Bi2Zr (I4/mmm) was studied in ML-r2SCAN+rVV10, where its shear modulus equals 35.7 GPa.